ML-r²SCAN predicts that a (110)-oriented surface of tetragonal MgHfTeO6 (No. 102) has an ionization potential of 7.54 eV. ML-r2SCAN+rVV10 predicts that a (010)-oriented surface of monoclinic C8H16Br4S2Te (No. 14) has an ionization potential of 5.62 eV. ML-r²SCAN predicts that a (100)-oriented surface of orthorhombic Ba4CaCrGe8C4O28 (No. 42) has an ionization potential of 4.74 eV. ML-r2SCAN+rVV10 predicts that a (001)-oriented surface of orthorhombic titanium zirconium nitride TiZr2N4 (No. 63) has an ionization potential of 5.64 eV. ML-r²SCAN gives a (100)-oriented surface of monoclinic As2TeSeS (No. 14) an ionization potential of 5.41 eV. ML-r²SCAN gives a (11-20)-oriented surface of rhombohedral indium lanthanum sulfide In3LaS6 (No. 148) an ionization potential of 6.21 eV. ML-r²SCAN gives a (100)-oriented surface of orthorhombic cesium strontium niobium oxide Cs2SrNb2O7 (No. 42) an ionization potential of 2.99 eV. ML-r²SCAN predicts that a (110)-oriented surface of tetragonal K2MnGeSe4 (No. 121) has an ionization potential of 3.35 eV. ML-r²SCAN gives the (201) surface of Cd2TiHfO6 (P21/c) an ionization potential of 6.56 eV. ML-r2SCAN+rVV10 gives a (110)-oriented surface of orthorhombic RaHfGeSe4 (No. 40) an ionization potential of 5.19 eV. ML-r²SCAN gives the (100) surface of Dy2HfO5 (P-1) (remark: 4f levels left out) an ionization potential of 5.78 eV. ML-r²SCAN gives the (0001) surface of Bi6IrO12 (R-3) an ionization potential of 5.20 eV. ML-r2SCAN+rVV10 predicts that a (101)-oriented surface of orthorhombic Ga3Al3SiS8 (No. 16) has an ionization potential of 5.46 eV. ML-r2SCAN+rVV10 predicts that a (10-14)-oriented surface of rhombohedral K2BaMg2GeTe2 (No. 166) has an ionization potential of 3.06 eV. ML-r²SCAN predicts that a (151)-oriented surface of monoclinic Ca6Y4As6S3 (No. 12) has an ionization potential of 3.96 eV. ML-r2SCAN+U+rVV10 gives a (113)-oriented surface of triclinic C8H12NNaO10 (No. 2) an ionization potential of 6.09 eV.